# Approximate values from a learned model (not simulated directly)

amorphous Ge48B18H18N16 at 2.152 g/cm³ by ML-r²SCAN+rVV10 (remark: a learned potential made the glass) -> formation energy -0.04 eV per atom
amorphous arsenic-antimony-selenium (21 at.% As, 21 at.% Sb and 58 at.% Se) by ML-r²SCAN+rVV10 (remark: a learned potential made the glass) -> formation energy -0.10 eV per atom